Estimated by a model fitted to DFT

[ML-predicted r2SCAN+rVV10] tetragonal TaAs(103)/cubic Si(110) stack (remark: this method failed a lab check: work of separation): work of separation (WoS) = 1.77 J/m²
[ML-predicted r2SCAN+rVV10] face-centered cubic Au(111)/monoclinic Sr2Ru3O10(100) stack: work of separation (WoS) = 0.66 J/m²